Surrogate-model predictions

Task: estimate the surrogate r2SCAN result for diffusing Mn interstitials carrying total charge +1 in GaP (F-43m) (zinc-blende).
Answer: diffusion barrier 0.56 eV

Task: estimate the ML-estimated r2SCAN result for interstitial Sn [+1] in SiGe (ordered zinc-blende).
Answer: migration barrier 1.37 eV

Q: What does ML-estimated HSE06 give for Fe on Hf's site next to a vacancy of O in polar orthorhombic HfO2?
A: The energy released by the reaction Fe_Hf(-2) + v_O(+2) → Fe_Hf–v_O(0) is 1.73 eV.

Q: What does ML-predicted HSE06 give for a single Ti atom replacing Ge in the first coordination shell of Sr substituting for Ge in α-quartz GeO2 (P3121)?
A: The stabilization energy of the pair in Sr_Ge(+2) + Ti_Ge(0) → Sr_Ge–Ti_Ge(+2) is 0.7 eV.

Q: What does ML-estimated HSE06 give for La on Zn's site next to Sn on Zn's site in wurtzite ZnO?
A: The charge-neutral pair binding energy is 0 eV.

Q: What does surrogate HSE06 give for the Cl_i-F_i complex in wurtzite GaN?
A: The defect-pair binding energy for Cl_i(-1) + F_i(-1) → Cl_i–F_i(-2) is 0.31 eV.

Q: What does ML-predicted HSE06 give for the nearest-neighbour pair of the Mn-on-Ga substitution and the Mo-on-Ga substitution in β-Ga2O3 (C2/m)?
A: The complex binding energy, Mn_Ga(0) + Mo_Ga(+1) → Mn_Ga–Mo_Ga(+1) is 0.28 eV.

Q: What does ML-estimated r2SCAN give for the +1 state of the Co interstitial in monoclinic ZrO2?
A: The migration barrier is 2.65 eV.

Task: estimate the ML-predicted HSE06 result for the nearest-neighbour pair of a single Zn atom replacing Mg and a single Ti atom replacing Mg in rock-salt MgO.
Answer: binding energy in the neutral charge state 0.14 eV

Task: estimate the surrogate HSE06 result for In on B's site next to Sc on B's site in h-BN (remark: shallow levels aren't counted).
Answer: ε(0/-1) measured down from the conduction band edge 0.9 eV

Task: estimate the ML-predicted HSE06 result for Cu_Al–V_Al pair with charge -4 in α-Al2O3.
Answer: migration enthalpy 2.28 eV

Q: What does estimated HSE06 give for an extra, interstitial potassium atom beside substitutional arsenic on the oxygen sublattice in hexagonal La2O3?
A: The neutral-state association energy is 2.9 eV.

Q: What does ML-estimated HSE06 give for the Te_Si-V_C pair in 4H-SiC (remark: shallow levels aren't counted)?
A: The +1/0 charge-state transition energy above the VBM is 1.51 eV.

Q: What does ML-estimated HSE06 give for a nearest-neighbor pair of substitutional N on the O sublattice and a N_O substitution in litharge-type SnO (remark: shallow levels aren't counted)?
A: The 0/-1 charge-state transition energy above the VBM is 0.35 eV.

Q: What does estimated HSE06 give for As replacing an In atom paired with Ga in place of one P atom in zinc-blende InP?
A: The binding energy, neutral complex from neutral partners is 1.93 eV.

Q: What does ML-predicted HSE06 give for Hf on Al's site next to K on Al's site in wurtzite AlN (P63mc)?
A: The energy gain upon Hf_Al(+1) + K_Al(-2) → Hf_Al–K_Al(-1) is 1.17 eV.